ML estimates.

## Sm₂Ge₂O₇ (space group C2/m, monoclinic), neutral missing Sm atom, Sm-rich growth conditions
ML-r2SCAN results
energy of formation: 14.79 eV

## Pr2Al3Ga2Ni2Ge3 (space group P1)
ML-r2SCAN results
electrical resistivity at 300 K: 26.6 uOhm cm

## Lu6WO12 (space group P4/mmm)
ML-r²SCAN, quasi-harmonic to first order results
r²SCAN orientation-averaged coefficient of linear thermal expansion at 300 K: 7.4 ×10⁻⁶ K⁻¹

## B₃₃Mo₄₆Ti₁₃W₈ glass
ML-r2SCAN results
remark: a learned potential made the glass; the modulus is about 15% above a fully relaxed glass's
Young's modulus of elasticity: 240 GPa

## K4ScTi4Cu3O13 (space group C2/m), at 300 K
ML-r²SCAN+U results
isotope-pure lattice thermal conductivity (LTC): 3.8 W/mK

## AlCaSrPF₄ (space group P4/nmm, tetragonal)
ML-HSE06 with spin-orbit coupling where it matters, averaged at 300 K, over all directions results
HSE06 mean hole effective mass mh*: 0.57 m0

## SnHf₈Si₇ (space group P-1, triclinic)
ML-r²SCAN, quasi-harmonic to first order results
r²SCAN orientation-averaged coefficient of linear thermal expansion at 300 K: 7.9 ×10⁻⁶ K⁻¹

## amorphous Ge38Ga13Te49
ML-r²SCAN+D3 results
remark: a learned potential made the glass
ΔEf: -0.03 eV/atom